Note: every value here is a machine-learned estimate of the named method's result; none was calculated or measured. Some random noise has been added.

Density functional theory with ML-estimated r2SCAN puts the separation energy per unit area (after relaxation, impurity kept on the side that minimizes the energy) for Cu(111) on rutile-type RuO2(100) with a sheet density of 7.2e14 Cr atoms per cm² where the two meet (remark: not checked against measurements) at 1.3 J/m².
For the Ca(001)/Hf-ended aluminium diboride-type HfB2(0001) stack with 3.2 H atoms per square nanometre between the layers (remark: this method has passed no lab check, and failed one on pairs that react), ML-estimated r2SCAN+rVV10 gives the interfacial work of separation as about 1.8 J/m².
ML-estimated r2SCAN+rVV10 | W(110) on C-ended ζ-Fe2N-type W2C(110) with 10.7 atoms/nm² of Al trapped beneath the film (remark: this method has passed no lab check, and failed one on pairs that react) | work of separation | 3.0 J/m²
If you need the relaxed separation work (lower of the values for leaving the impurity on the film or on the substrate) for the Cu(001)/TaN(001) (rock salt structure) junction incorporating 12.5 atoms/nm² of S (remark: not checked against measurements), ML-estimated r2SCAN gives 1.7 J/m².
Question: For an overlayer of Ru(0001) on tugarinovite-type MoO2(-101) with 11.1 atoms of F per square nanometre at the buried interface (remark: not checked against measurements), what is the work of separation (relaxed separated slabs minus the joined interface, per unit area, with the impurity on its preferred side) in ML-estimated r2SCAN? Answer: 0.60 J/m2.
[ML-estimated r2SCAN+rVV10] The relaxed separation work for the Pd(111)/polar orthorhombic hafnia-type ZrO2(210) junction incorporating S at a coverage of 0.19 ML (remark: this method failed a lab check: a work of adhesion's change between two substrates) is about 1.1 J/m2.
The relaxed separation work (lower of the values for leaving the impurity on the film or on the substrate) for a layer of W(110) on a substrate of TiSi-ended Mn5Si3-type Ti5Si3(10-11) with 3.3e14 atoms/cm² of S sandwiched between them (remark: not checked against measurements), according to ML-estimated r2SCAN, is about 3.0 J/m².
Using ML-estimated r2SCAN+rVV10, we find that the relaxed work of adhesion for Au(111) bonded to RhSi(001) (FeSi structure) with 11.9 atoms/nm² of O in between (remark: this method has passed no lab check, and failed one on pairs that react) is 0.61 J/m2.
Going by ML-estimated r2SCAN+rVV10, the impurity-modified work of separation for ReO3(110) (rhenium trioxide structure) covered first with a sheet density of 1.4e15 S atoms per cm² and then with Au(111) (remark: this method has passed no lab check, and failed one on pairs that react) should be 0.39 J/m².
This section concerns Ag(111) in contact with TiSi2(001) (C49 structure) across an interface containing F at 0.21 monolayer coverage (remark: not checked against measurements), whose relaxed work of separation (impurity left on the energetically preferred surface) in ML-estimated r2SCAN is 0.8 J/m².
For reference, the ML-estimated r2SCAN work of separation (relaxed, with the impurity staying on whichever surface gives the lower energy) for a layer of Pd(001) on a substrate of baddeleyite-type HfO2(-111) with 13.0 atoms/nm² of Si sandwiched between them (remark: not checked against measurements) is about 0.9 J/m².
Evaluating the film-substrate work of separation (including relaxation, with the impurity remaining on the surface where it is more stable) for an interface holding 2.0e14 N atoms per square centimetre between Ir(111) and B-type pentoxide-type Ta2O5(111) (remark: not checked against measurements) with ML-estimated r2SCAN gives about 0.7 J/m².
The ML-estimated r2SCAN prediction for the relaxed work of separation (cost per unit area of detaching the film, with the impurity on the more favourable face) of a film of Al3Sc(111) on SiC(11-20) (4H structure) with a sheet density of 6.5e14 Mn atoms per cm² at the interface (remark: not checked against measurements) is 3.1 J/m2.
Evaluating the work of separation for an interface holding 0.33 ML of F between V(110) and Ti5Si3(10-10) (Mn5Si3 structure) (remark: not checked against measurements) with ML-estimated r2SCAN gives about 2.4 J/m².
Using ML-estimated r2SCAN, we find that the relaxed adhesion energy (work per area to split the interface, minimized over which surface keeps the impurity) for a layer of Bi(0001) on a substrate of anti-rutile-type Ti2N(101) with 6.2 F atoms per square nanometre sandwiched between them (remark: not checked against measurements) is 0.0 J/m².
Our ML-estimated r2SCAN estimate of the relaxed work of adhesion for Ni(001) on polar orthorhombic hafnia-type ZrO2(100) with an amount of Cr equivalent to 3/4 ML between them (remark: not checked against measurements) is about 2.87 J/m².
